Estimated by a model fitted to DFT

ML-predicted DFT-HSE06 run on hafnium dioxide (HfO2) (Pca21), interstitial vanadium atom next to an interstitial H atom (remark: shallow levels aren't counted) finished: (-3/-2) thermodynamic transition level above the valence band edge = 5.58 eV